# Machine-learning estimates for possibly hypothetical materials (not simulated directly)

Calculations on Sc5Ti2B2Mo2H2C7 (space group C2) with ML-DFT (r2SCAN) yield a predicted electronic band gap of 0.00 eV.